{"formula": "SrF2(110) deposited on SrHfO3(010)", "xc": "ML-r2SCAN+rVV10", "remark": "this method failed a lab check", "work of separation [J/m²]": 1.4}
{"formula": "CuZn3ScO5", "sg": "C2221", "case": "(101) surface", "xc": "ML-BEEF-vdW, on RPBE's structures", "adsorption energy of O by BEEF-vdW [eV]": 1.8}
{"formula": "AlP(100) deposited on Li2Se(111)", "xc": "ML-r2SCAN+rVV10", "remark": "this method failed a lab check", "work of separation [J/m²]": 0.9}
{"formula": "copper", "sg": "Fm-3m", "case": "Mg at infinite dilution", "xc": "ML-r2SCAN meta-GGA", "heat of solution from its element [eV]": 0.1}
{"formula": "Cu2InIrO4", "sg": "P2/c", "xc": "ML-HSE06 hybrid DFT", "electronic permittivity": 5.6}
{"formula": "(3 1 0) MoRu2 surface", "sg": "Cmcm", "xc": "ML-r2SCAN meta-GGA", "work function [eV]": 4.6}
{"formula": "In0.4375Al0.5625As0.25P0.75–GaAsP (P content 18.75%) heterointerface, coherently strained to (001)-oriented GaAs", "xc": "ML-HSE06 + spin-orbit coupling", "remark": "this method failed a lab check", "electron barrier from the first layer into the second [eV]": -0.1}
{"formula": "Mg2Au3Sb5", "sg": "C2/c", "xc": "ML-r2SCAN meta-GGA", "estimated band gap [eV]": 0.0}
{"formula": "BiAsS4", "sg": "I4mm", "xc": "ML-r2SCAN meta-GGA", "mean electron mass [electron masses]": 0.5}
{"formula": "crystalline TaAlC2 gate electrode on ZrO2, interfacial oxygen 4.5 nm⁻²", "xc": "ML-r2SCAN meta-GGA", "remark": "a learned potential made the glass", "unrelaxed work of separation [J/m²]": 3.8}
{"formula": "RhAuGaAl", "sg": "P4mm", "xc": "ML-r2SCAN meta-GGA", "estimated band gap [eV]": 0.0}
{"formula": "Ca9Mo4N5", "sg": "P3m1", "xc": "ML-r2SCAN meta-GGA", "bulk modulus [GPa]": 51}
{"formula": "phosphorus pentasulfide", "sg": "Pnma", "xc": "ML-r2SCAN+rVV10", "hole mass [m_e]": 2.3}
{"formula": "amorphous Ba67B33 oxynitride with 64% N", "xc": "ML-r2SCAN+rVV10", "remark": "a learned potential made the glass", "formation energy [eV/atom]": -1.9}
{"formula": "amorphous As91Al9 oxynitride with 37% N", "xc": "ML-r2SCAN meta-GGA", "remark": "a learned potential made the glass", "estimated gap with tail states [eV]": 2.4}
{"formula": "PdNi5Si4", "sg": "P4/mmm", "xc": "ML-r2SCAN meta-GGA", "energy of formation [eV per atom]": -0.4}
{"formula": "TaN(10-11) (P-62m) on a rhombohedral Ga2O3(0001) substrate", "xc": "ML-r2SCAN+rVV10 with HSE06 band edges", "remark": "this method failed a lab check", "electron barrier [eV]": 0.7}
{"formula": "Pt", "sg": "Fm-3m", "case": "dilute Ge solute", "xc": "ML-r2SCAN meta-GGA", "heat of solution from its element [eV]": -0.7}
{"formula": "In0.1875Al0.8125As/Al0.9375Ga0.0625As on GaAs(001)", "xc": "ML-HSE06 + spin-orbit coupling", "remark": "this method failed a lab check", "electron barrier from the first layer into the second [eV]": 0.0}
{"formula": "Li2SnCl6", "sg": "R-3", "xc": "ML-r2SCAN+rVV10", "energy of formation [eV per atom]": -1.6}
{"formula": "PrPt2(110) deposited on Sr2Si(001)", "xc": "ML-r2SCAN+rVV10", "remark": "this method failed a lab check", "work of separation [J/m²]": 2.1}
{"formula": "Zn(10-10) contact to 1L TiS3", "xc": "ML-r2SCAN+rVV10", "unrelaxed work of separation [J/m²]": 0.5}
{"formula": "Ba2NF", "sg": "R-3m", "xc": "ML-r2SCAN meta-GGA", "mean lattice thermal conductivity with one isotope of each element at 300 K by the Boltzmann equation in r2SCAN [W/(m K)]": 1.7}
{"formula": "Ti2Nb5", "sg": "I4/mmm", "xc": "ML-r2SCAN meta-GGA", "mean linear thermal expansion at 300 K [ppm/K]": 8}
{"formula": "Sr5Ca4Bi6O21", "sg": "Pmn21", "xc": "ML-r2SCAN meta-GGA", "bulk modulus [GPa]": 108}
{"formula": "Sr4Ag9Ge3C", "sg": "C2/m", "xc": "ML-r2SCAN meta-GGA", "bulk modulus [GPa]": 59}
{"formula": "Tl(0001) contact to 1L HfS2", "xc": "ML-r2SCAN+rVV10", "unrelaxed work of separation [J/m²]": 0.6}
{"formula": "(0001) Al2MoO6 surface", "sg": "R3", "xc": "ML-r2SCAN meta-GGA", "surface energy [J/m²]": 0.8}
{"formula": "Cu2Ge3O8", "sg": "Pmn21", "xc": "ML-HSE06, on the structure from r2SCAN", "electronic permittivity": 3.9}
{"formula": "K4NpPu3S8", "sg": "R-3m", "case": "Mg replacing Np, growth conditions giving the lowest defect formation energy", "xc": "ML-r2SCAN with HSE06 band edges", "remark": "further charges may be stable", "formation energy with Fermi level in mid gap [eV]": 0.4}
{"formula": "(1 3 0) Zr2InN surface", "sg": "Cmcm", "xc": "ML-r2SCAN meta-GGA", "work function [eV]": 3.7}
{"formula": "Mo3Ge(100) deposited on LuS(100)", "xc": "ML-r2SCAN+rVV10", "remark": "this method failed a lab check", "work of separation [J/m²]": 2.2}